Estimates, from a fitted model

Table. ML-estimated workfunction [electronvolts].
Ti0.5188Ni0.5Al1.9566Si0.0249: 4.4
ErSn1.32Ge0.68: 4.1
CeTeBr: 3.9
TlBi0.5Sb0.5Te2: 4.8
SrSn2S3: 4.2
Li2O0.75Te0.25: 4.1
Si2Ag19O9F10: 5.6
AgC8O6F4: 5.5
SrP6: 4.2
Ni2O: 4.8
Mg0.988Sb0.012: 3.7
P2Te3: 4.9
Nb0.04Fe0.96P0.95: 5.0
Ta0.0306Nb0.7344B2: 4.5
InPt (Pm-3m): 4.6
ScB1.98Al0.02: 4.0
SrRh: 2.4
Bi1.92Sb0.08Te1.85Se1.15: 5.1
Dy2Ge2Pt3: 4.0
Zn0.5Sn1.5N2: 4.5
Dy2Al: 3.3
Cs12MnCd9S16: 3.6
PrB5.77Ga0.1: 3.0
ZrPb2: 4.1
bismuth selenochloride: 5.2
KScAs2S6: 4.6
La0.27Sr0.73B6: 2.5
V3H: 4.3
AlCrS3: 5.5
Ge9C8: 5.1
GeP2S6: 5.3
ordered Mg0.5Hg0.5Te: 5.0